Estimates, from a fitted model

ML-estimated E_g [eV]
Lu0.69Pr0.31VO4: 3.48
Cs0.2Rb0.8HgSbSe3: 1.70
KCd4Ga5Se11.92S0.08: 2.21
CsPt2RbSe8: 1.45
Cu2KO4Sb: 1.87
PrSe0.96S0.04F: 2.25
S0.8Te0.2: 2.00
BiFe0.91Ni0.09O3: 2.25